At the ML-HSE06 + SOC level, an In<sub>0.6875</sub>Al<sub>0.3125</sub>P<sub>0.8125</sub>Sb<sub>0.1875</sub>/In<sub>0.5</sub>Al<sub>0.5</sub>As<sub>0.5</sub>Sb<sub>0.5</sub> heterostructure (substrate: Al<sub>0.3125</sub>Ga<sub>0.6875</sub>Sb(001)) (remark: this method failed a lab check) shows a hole barrier from the first layer into the second of -0.1 eV.